A fitted model's guesses for real and hypothetical materials.

When a Co(10-10) contact to ML WSi₂N₄ is calculated with ML-r2SCAN+rVV10, the unrelaxed work of separation is 0.54 J/m².

We ran ML-r2SCAN+rVV10 on a RuAl(110) contact to ML SnO and found that its unrelaxed work of separation is 2.01 J/m².

We ran ML-r2SCAN+rVV10 on a ZrSiS contact to ML SnSe₂ and found that its unrelaxed work of separation is 0.26 J/m².

We ran ML-r2SCAN+rVV10 on monolayer PdSe2 on Ti2CCl2 and found that its unrelaxed work of separation is 0.22 J/m².